Machine-learning estimates, not calculations

{"compound": "baddeleyite (ZrO2)", "system": "complex of a Be_Zr substitution and Y replacing a Zr atom", "method": "ML-predicted HSE06", "remark": "shallow levels aren't counted", "transition level above valence band (0/-1) [eV]": 1.02}